Calculated results with some random noise added

When F on O's site next to a vacancy of O in α-Al2O3 is calculated with approximate HSE06, the ε(0/-1) measured down from the conduction band edge is 0.83 eV.